TaCu$_4$Te$_4$SI$_3$ (I$\bar{4}$2m)
functional: ML-r²SCAN
predicted energy gap: 0.30 eV

Hf₂Mg₄Sm (P4₂/mnm)
functional: ML-r²SCAN
free-carrier plasma frequency: 2.64 eV